Estimates, from a fitted model

For each compound: ML-estimated atomic volume Ω [Å³]; ML-estimated formation enthalpy [eV/atom]; ML-estimated Debye temperature Θ_D [K]
Sr6YbAgSn3O14, 14.64 -2.72 400
C<sub>5</sub>I<sub>6</sub>O<sub>3</sub>, 27.1 -0.11 120
K<sub>2</sub>CaO<sub>2</sub>, 18.58 -2.08 380
KH<sub>3</sub>SO<sub>5</sub>, 12.01 -1.52 310
As2BrCl4H, 26.2 -0.57 140
La<sub>3</sub>NbO<sub>6.91</sub>, 14.96 -3.59 410
CuV<sub>2</sub>H<sub>4</sub>Se<sub>4</sub>, 15.04 -0.45 250
Sc<sub>2</sub>H<sub>2</sub>C, 10.81 -0.75 650
Yb<sub>2</sub>In<sub>8</sub>Rh, 23.5 -0.46 200
YbAs4Rh, 19.04 -0.71 280
Sr2AgAu4, 23.2 -0.55 180
CoO7V2Zn, 11.72 -2.09 430
B2Pb2C10Cl2O11, 15.77 -0.96 240
LiB<sub>2</sub>, 9.19 -0.23 950
H6FeC6Br2O7, 13.10 -0.69 250
Sr3MgPdO6, 13.41 -2.50 440
Bi<sub>8</sub>S<sub>3</sub>, 30.2 -0.16 150
YHoSe<sub>3</sub> (space group Pnma), 25.5 -2.12 240
RbPtF<sub>3</sub>, 16.60 -1.94 220
O<sub>14</sub>S<sub>2</sub>Sm<sub>2</sub>Te<sub>2</sub>Zn, 13.89 -2.12 310
CeAl2Rh2C, 15.60 -0.81 350
Cs<sub>2</sub>SbF<sub>5</sub>, 22.0 -2.74 160
Sr<sub>2</sub>MgRhO<sub>6</sub>, 12.28 -2.26 450
Ir<sub>2.8</sub>Mn<sub>0.2</sub>Mo, 14.32 -0.28 410
Co<sub>5</sub>Pb<sub>8</sub> (space group I-43m), 20.2 0.16 170
Hf<sub>6</sub>Mg<sub>14</sub>C, 21.5 -0.09 310
Ba<sub>2</sub>CaFe<sub>2</sub>CdBr<sub>14</sub>, 31.2 -1.53 150
Kr<sub>0.9</sub>Ru<sub>0.1</sub>, 40.4 -0.45 89
RbFe<sub>3</sub>H<sub>6</sub>S<sub>2</sub>O<sub>14</sub>, 10.52 -1.51 430
Ba<sub>3</sub>La<sub>5</sub>Si<sub>4</sub>Ag<sub>6</sub>Ge<sub>6</sub>, 24.6 -0.63 270
SbBr<sub>4</sub>NCO, 28.0 -0.35 120
Ba<sub>3</sub>NaReO<sub>6</sub>, 16.01 -2.57 300